| Compound | Symmetry | Case | Functional | Remark | Result |
|---|---|---|---|---|---|
| TiC on InGaAs2(110) | - | - | ML-r2SCAN | - | interfacial energy 0.75 J m-2 |
| Pb4Zr3MnO12 | Pm | - | ML-r2SCAN | - | high-frequency dielectric constant ε_∞ 5.65 |
| Ca₃As₂O₈ | #166 | Ca monovacancy | ML-HSE06 | further charges may be stable | transition level ε(-/0) measured from the VBM 0.84 eV |
| NbAl₃/Si(001) stack, with interfacial Te | - | - | ML-r2SCAN with HSE06 band edges | this method failed a lab check | n-type barrier height 0.31 eV |